* MnPt15Sn4 (P4/mmm): ML-DFT (r2SCAN) predicted band gap 0.00 eV